Estimates for ideal, clean interfaces

ML-estimated r²SCAN+rVV10 predicts that a cubic Ni3Ge(100)/cubic LaNi2(100) stack has a work of separation of 4.21 J/m².